Estimates from a network trained on simulations for possibly hypothetical materials

Pt3Sn(111) in contact with Ti-terminated CaTiO3(010) by ML-r²SCAN+rVV10 (remark: this method failed a lab check) → W_sep 1.06 J/m²
C49 ZrSi2(010) on monoclinic As2Se3(010) by ML-r²SCAN+rVV10 with HSE06 band edges (remark: this method failed a lab check) → Schottky barrier Φn 1.15 eV
P4/nmm BaZrN2(001) on P4/nmm BiOF(001) by ML-r²SCAN+rVV10 with HSE06 band edges → VBO (BaZrN2 − BiOF) 3.46 eV
W5Si3/β-Ga2O3(001) Schottky contact by ML-r²SCAN with HSE06 band edges (remark: this method failed a lab check) → Schottky barrier Φn 0.44 eV